ML estimates for materials that may not exist (not first-principles results)

| Crystal | Symmetry | Method | Static dielectric constant |
|---|---|---|---|
| Tl2BaO2 | R-3m | ML-r²SCANh | 22 |
| C27H41NO8S | No. 1 | ML-r²SCAN+U and HSE06 | 3.6 |
| Be3AlIn2CuGe2N8 | No. 2 | ML-DFT (r2SCAN) | 12 |
| K2Sn(SeO4)2 | No. 2 | ML-DFT (r2SCAN) | 11 |
| SrCd(CN2)2 | No. 4 | ML-r²SCANh | 9 |
| Rb3TaO4 | Pnma | ML-hybrid DFT (HSE06) | 7 |
| K2UPu2S6 | C2/m | ML-r²SCAN+rVV10 and HSE06 | 11 |
| Li4CaN2 | No. 141 | ML-DFT (r2SCAN) | 11 |
| Ca2GeO4 | No. 63 | ML-DFT (r2SCAN) | 10 |
| ordered Al1.5In0.5Te2.25S0.75 | No. 146 | ML-r²SCAN and r²SCAN+rVV10 | 10 |
| Na2LiPaSe3S | Pmm2 | ML-r²SCAN and r²SCAN+rVV10 | 15 |
| Pr3Re2O9 | No. 2 | ML-hybrid DFT (HSE06) | 22 |
| Li3Zn2Cu4NiO11 | No. 88 | ML-DFT (r2SCAN) | 15 |
| LaPtBi | No. 216 | ML-r²SCAN+rVV10 and HSE06 | 22 |
| KLi2PO4 | No. 83 | ML-DFT (r2SCAN) | 7 |
| La2FeMnO6 | No. 12 | ML-r²SCAN+U and HSE06 | 28 |
| Ra2GdTaO6 | No. 2 | ML-PBE0 | 42 |
| ScHfVO6 | No. 60 | ML-hybrid DFT (HSE06) | 46 |
| TaYO4 | No. 13 | ML-r²SCANh | 16 |
| TlBaBiTeO6 | No. 216 | ML-DFT (r2SCAN) | 52 |
| W2HfSe4O2 | No. 156 | ML-r²SCAN and r²SCAN+rVV10 | 13 |
| Zr15NaO32 | No. 1 | ML-r²SCAN+U and HSE06 | 22 |
| Al11O15P | No. 160 | ML-DFT (r2SCAN) | 8 |
| ZnIn2SeS3 | P21/c | ML-r²SCANh | 10 |
| CuScO2 | No. 194 | ML-r²SCAN+U and HSE06 | 11 |
| CuMg2InS4 | No. 31 | ML-HSEsol | 7 |
| SrAlSn5O2N7 | No. 1 | ML-DFT (r2SCAN) | 15 |
| MgSnO3 | No. 148 | ML-DFT (r2SCAN) | 10 |
| AgH2C5O4 | No. 2 | ML-DFT (r2SCAN) | 5.5 |
| Ac3(PTe4)2 | No. 2 | ML-DFT (r2SCAN) | 17 |
| NbOF3 | No. 19 | ML-DFT (r2SCAN) | 12 |
| RaCoCr2O8 | No. 148 | ML-r²SCAN+U and HSE06 | 9 |